Estimates for ideal, clean interfaces

Crystal  Theory  Remark  Work of separation [J/m²]
Fm-3m Au(100) on Fm-3m NbN(100)  ML-estimated r2SCAN+rVV10  -  1.92
P63/mmc Ti2GaN(0001) on P63/mmc NbSe2(0001)  ML-estimated r2SCAN+rVV10  -  3.09
I4/mmm ZrAl3(001) on Pm-3m BaMoO3(100)  ML-estimated r2SCAN+rVV10  -  3.02
face-centered cubic Al(111)/rhombohedral LaCuO2(01-12) stack  ML-estimated r2SCAN+rVV10  this method failed a lab check: work of separation  1.22
hexagonal NbAu2(10-11)/D8m W5Si3(101) stack  ML-estimated r2SCAN+rVV10  -  3.43
La(111) in contact with OsB2(210)  ML-estimated r2SCAN+rVV10  this method has passed no lab check, and failed one on pairs that react  3.2
chalcopyrite CuInTe2(001)/cubic SrTiO3(100) stack  ML-estimated r2SCAN+rVV10  -  0.45
tetragonal Cu2ZnSnSe4(100)/cubic CoCr2O4(100) stack  ML-estimated r2SCAN+rVV10  -  1.3
cubic K2Se(110)/tetragonal Si3Ge(112) [diamond structure (110)] stack  ML-estimated r2SCAN+rVV10  -  0.87
L12 NbRh3(100)/cubic LuS(100) stack  ML-estimated r2SCAN+rVV10  -  3.27
cubic LuS(100)/cubic BaSnO3(110) stack  ML-estimated r2SCAN+rVV10  this method failed a lab check: work of separation  2.72
Ti(0001) in contact with Sn-terminated SrSnO3(010)  ML-estimated r2SCAN+rVV10  this method failed a lab check: a work of adhesion's change between two substrates  5.43
orthorhombic CaAg(010)/hexagonal SrPd5(0001) stack  ML-estimated r2SCAN+rVV10  -  3.08
Cd(0001) in contact with Sr-terminated SrZrO3(101)  ML-estimated r2SCAN+rVV10  this method failed a lab check: a work of adhesion's change between two substrates  0.67
NaCl-type InTe(111)/tetragonal Cu2WS4(001) stack  ML-estimated r2SCAN+rVV10  this method failed a lab check: work of separation  0.35
orthorhombic Cr3C2(100)/hexagonal Mg(0001) stack  ML-estimated r2SCAN+rVV10  -  2.55